| Crystal | Space group | System | Method | Remark | Result |
|---|---|---|---|---|---|
| rhombohedral K2Ga26Sb2Te2Se41 | R3, No. 146 | temperature: 300 | ML-r2SCAN+rVV10 | - | lattice contribution to the thermal conductivity at room temperature (directional average, single isotope per element, r2SCAN + BTE) 0.70 W m-1 K-1 |
| trigonal La2In7 | P-3m1, No. 164 | (0001) surface plane | ML-r2SCAN meta-GGA | - | workfunction 3.89 eV |
| non-crystalline Ge0.3Si0.02Te0.31Se0.37 | - | - | ML-r2SCAN meta-GGA | a learned potential made the glass | static relative permittivity 14.2 |
| CaTiO3 | R3c | Li on Ca's site | ML-r2SCAN with HSE06 band edges | further charges may be stable | transition level ε(0/-1) measured from the VBM 0.81 eV |
| tetragonal Sr4Zr3O10 | I4/mmm, No. 139 | strontium monovacancy, at the chemical potential limit most favorable to the defect | ML-r2SCAN with HSE06 band edges | further charges may be stable | midgap formation energy 0.27 eV |
| tetragonal Cu2MgAl3PS5 | P-4, No. 81 | (110) surface plane | ML-r2SCAN meta-GGA | - | specific surface energy 0.73 J/m² |
| β-Al0.75In0.25GaO3/β-(Al0.75In0.25)2O3 heterojunction, (010) orientation, at the in-plane lattice constant of β-Al0.25In0.25Ga1.5O3 | - | - | an ML model of a dielectric-dependent hybrid+SOC | this method failed a lab check | VBM of β-Al0.75In0.25GaO3 relative to β-Al1.5In0.5O3 0.27 eV |
| monoclinic CaMg3Ru | P2_1/m, No. 11 | - | ML-r2SCAN meta-GGA | - | shear modulus of elasticity 20.3 GPa |
| monolayer BiOBr on Au(110) | - | - | ML-r2SCAN+rVV10 | - | unrelaxed W_sep 0.45 J/m² |
| monoclinic YScO2Se | P2_1/m, No. 11 | magnesium dopant on a scandium site | ML-r2SCAN with HSE06 band edges | further charges may be stable | transition level ε(0/-1) measured from the VBM 0.28 eV |
| Ba8PtZn2 | C2/m | - | ML-r2SCAN meta-GGA | - | ω_p 1.55 eV |
| tetragonal Pt3Zn | P4/mbm, No. 127 | - | ML-r2SCAN, quasi-harmonic to first order | - | average linear CTE at room temperature (r2SCAN) 10.8 ppm/K |
| hexagonal Ba2FeCrO5 | P-6m2, No. 187 | - | ML-r2SCAN+U+rVV10 | - | electron effective mass 6.5 mₑ |
| non-crystalline Si0.41Al0.31W0.17B0.11O1.96 | - | - | ML-r2SCAN+rVV10 | a learned potential made the glass | gravimetric density 3.16 g/cm^3 |
| monoclinic MgSiAsP | Cc, No. 9 | aluminum dopant on a silicon site | ML-DD-RSH-CAM | further charges may be stable | transition level ε(0/-1) measured from the VBM 0.13 eV |
| orthorhombic CuIn32As7P24 | Cmm2, No. 35 | antisite phosphorus on the copper sublattice | ML-HSE06 hybrid DFT | further charges may be stable | transition level ε(+1/0) measured from the VBM 0.68 eV |